Estimates, from a fitted model

# ML-estimated band gap [eV]; ML-estimated thermal expansion coefficient [ppm/°C]; ML-estimated optical dielectric constant; ML-estimated highest optical mode frequency [cm⁻¹]; ML-estimated modulus of compression [GPa]
Al2 O6 W1 | 4.0 6.1 4.40 914 232
As1 Ca1 K1 | 1.3 22 5.7 220 28.7
LiAlGe2Se0.3S5.7 | 3.2 10 4.82 520 32.0
CsTa0.08AlSi0.92O4 | 6.5 11 2.49 1077 49.1
Ba2.85Ni0.15GaAs3 | 0.67 15 9.5 242 38.5
Cs1.49Ag0.51ZnSnSe4 | 1.8 21 5.0 265 19.5
Si0.95Se0.9S0.1 | 1.7 12 7.6 536 28.2
Cs0.9Ag0.1GeB3O7 | 4.8 10 2.52 1448 57
Be0.76Ge0.24Br2 | 4.4 29 3.38 577 12.6
Zn0.25Ga0.7P0.75S0.3 | 2.3 6.3 8.0 398 80
Ag1 Au1 S4 | 1.3 14 8.8 433 36.3
Al0.82Ga0.18As | 2.2 4.8 8.6 381 74
In0.19Ga0.81P | 2.2 5.2 9.1 378 82
LiH6C2SeBr3 | 3.0 34 3.08 2843 10.0
Ba0.06Sr0.94YCuTe3 | 1.4 16 7.9 172 40.1
Ba1.792Ni0.02H2.618Br (P-3m1) | 2.9 20 4.10 955 26.9